Estimates, from a fitted model

Columns: ML-estimated atomic volume Ω [Å³]; ML-estimated thermal conductivity [W/m·K]
Mn6Ni15.04Fe0.96P7 (#225) = 11.6, 7.5
Zr0.99Hf0.01C0.91 = 13.3, 34
MoIrSe2O8 = 13.4, 2.6
Mg0.33Fe0.67O = 9.9, 6.3
Sr4Se12O27 = 15.8, 1.4
CeV0.98As0.02F6 = 15.0, 1.7
CaEuO2 (#166) = 15.5, 3.8
Li3V2BSb4H2O17 = 11.1, 1.9
Zr10Mn6Ag3S22 = 20, 2.4
La4ScRhSO10 = 14.2, 1.6
CoV2Ba2C8 = 14.6, 3.3
Na2Al2Ge3H4O12 = 11.7, 2.8
KGd2CuSe4 = 26, 1.3
RbFeSe2O8 = 15.4, 2.5
GaC6P5O5F5 = 16.6, 2.9
Ag2HfF2(SeO3)2 = 14.1, 0.69
Tl(IHf)3 = 30, 1.0
CrSO3F (#14) = 13.1, 3.4
SmAu3Pb2O8 = 14.8, 1.5
La3GeBr13 = 32, 0.55
Sr3P3IO10 = 15.5, 1.5
CuB12H12C18 = 9.4, 10
NdPNi (#194) = 18.1, 11
NaZnCl3 = 24, 1.0
Nd4Te4H2O = 24, 1.6
NaSrAs2HIO7 = 15.5, 1.2
K2OsN3Cl3S5 = 23, 1.3
LiHSCuO5 = 10.0, 2.4
Na3Li3B2F12 = 11.3, 1.7
K2PdN2I2O4 = 22, 1.0
CaYb2NiO5 = 11.9, 3.7
AsPC5Br3F8 = 18.3, 1.2